Task: estimate the ML-r²SCAN+rVV10 result for amorphous Sb27In10Se63 (remark: a learned potential made the glass).
Answer: density 5.3 g/cm³

Task: estimate the ML-r²SCAN+rVV10 result for amorphous Al56Si27Y17 oxide (remark: a learned potential made the glass).
Answer: density 3.3 g/cm³

Q: What does ML-r²SCAN+rVV10 give for a-GeAlOx (Ge:Al = 70:30) (remark: a learned potential made the glass)?
A: The density is 3.7 g/cm³.

Task: estimate the ML-r²SCAN+rVV10 result for amorphous Ta69Si16Al12Mo3 oxide (remark: a learned potential made the glass).
Answer: density 6.2 g/cm³

Task: estimate the ML-r²SCAN+rVV10 result for a-LaSiOx (La:Si = 63:37) (remark: a learned potential made the glass).
Answer: density 5.2 g/cm³

Task: estimate the ML-r²SCAN+rVV10 result for a-GeBaNbOx (Ge:Ba:Nb = 63:25:12) (remark: a learned potential made the glass).
Answer: density 4.6 g/cm³

Task: estimate the ML-r²SCAN+rVV10 result for a-MgZnInSnOx (Mg:Zn:In:Sn = 33:31:18:18) (remark: a learned potential made the glass).
Answer: density 5.4 g/cm³

Task: estimate the ML-r²SCAN+rVV10 result for amorphous Nb33Te59Se8 (remark: a learned potential made the glass).
Answer: density 5.7 g/cm³

Q: What does ML-r²SCAN+rVV10 give for a-NbBiHfOx (Nb:Bi:Hf = 65:19:16) (remark: a learned potential made the glass)?
A: The density is 5.8 g/cm³.

Q: What does ML-r²SCAN+rVV10 give for a-Ge–Sb–Se–S (29 at.% Ge, 15 at.% Sb, 15 at.% Se and 41 at.% S) (remark: a learned potential made the glass)?
A: The density is 3.9 g/cm³.

Task: estimate the ML-r²SCAN+rVV10 result for amorphous indium gallium silicon oxide (Ga/(In+Ga+Si) = 0.06, Si/(In+Ga+Si) = 0.04) (remark: a learned potential made the glass).
Answer: density 6.6 g/cm³

Q: What does ML-r²SCAN+rVV10 give for a-InGeZnOx (In:Ge:Zn = 58:27:15) (remark: a learned potential made the glass)?
A: The density is 6.1 g/cm³.